Formula & Symmetry & Case & Functional & Result \\
\hline
Sr$_{3}$AlZn$_{3}$Bi$_{2}$As$_{7}$ & P-1, triclinic & at 300 K & ML-r2SCAN+rVV10 & isotopically pure lattice thermal conductivity 1.21 W/(m K) \\
Bi2ZnO4 & P4/ncc & at 300 K & ML-r2SCAN & isotopically pure lattice thermal conductivity 2.61 W/(m K) \\
KHg$_{3}$Mg$_{3}$GeAs$_{3}$S$_{12}$ & R3, rhombohedral & temperature: 300 & ML-r2SCAN+rVV10 & mean lattice thermal conductivity with one isotope of each element at 300 K by the Boltzmann equation in r2SCAN 0.50 W/(m K) \\
C$_{13}$H$_{23}$ClO & Ama2, orthorhombic & - & ML-r2SCAN & mean lattice thermal conductivity with one isotope of each element at 300 K by the Boltzmann equation in r2SCAN 1.25 W/(m K) \\
CsCuCdS$_{2}$ & Pm, monoclinic & at 300 K & ML-r2SCAN+rVV10 & isotopically pure lattice thermal conductivity 0.82 W/(m K) \\
BaGe2P2 & P42mc & at 300 K & ML-r2SCAN & isotopically pure lattice thermal conductivity 2.07 W/(m K) \\
Ba$_{2}$ZrPoO$_{6}$ & Fm-3m, cubic & temperature: 300 & ML-r2SCAN & mean lattice thermal conductivity with one isotope of each element at 300 K by the Boltzmann equation in r2SCAN 2.53 W/(m K) \\
CaSeO$_{4}$ & I-4, tetragonal & temperature: 300 & ML-r2SCAN+rVV10 & mean lattice thermal conductivity with one isotope of each element at 300 K by the Boltzmann equation in r2SCAN 1.36 W/(m K) \\
ZnBe$_{4}$PoTe$_{4}$ & R3m, rhombohedral & at 300 K & ML-r2SCAN+rVV10 & isotopically pure lattice thermal conductivity 34 W/(m K) \\
Tl$_{3}$Mn$_{2}$F$_{9}$ & C2/c, monoclinic & at 300 K & ML-r2SCAN+U & isotopically pure lattice thermal conductivity 0.53 W/(m K) \\
LuNiO$_{2}$ & I4$_{1}$/amd, tetragonal & at 300 K & ML-r2SCAN+U & isotopically pure lattice thermal conductivity 8.7 W/(m K) \\
Ag2V2O7 & C2/c & at 300 K & ML-r2SCAN & isotopically pure lattice thermal conductivity 1.58 W/(m K) \\
CsSnP & P6$_{3}$mc, hexagonal & at 300 K & ML-r2SCAN+rVV10 & isotopically pure lattice thermal conductivity 3.4 W/(m K) \\
Tm$_{2}$Mg$_{6}$GeTe$_{7}$S$_{3}$ & Cm, monoclinic & at 300 K & ML-r2SCAN & isotopically pure lattice thermal conductivity 1.01 W/(m K) \\
Cu$_{2}$MgSnS$_{4}$ & I-42m, tetragonal & - & ML-r2SCAN & mean lattice thermal conductivity with one isotope of each element at 300 K by the Boltzmann equation in r2SCAN 6.1 W/(m K) \\
Re$_{2}$O$_{7}$ & P2$_{1}$/c, monoclinic & temperature: 300 & ML-r2SCAN & mean lattice thermal conductivity with one isotope of each element at 300 K by the Boltzmann equation in r2SCAN 1.25 W/(m K) \\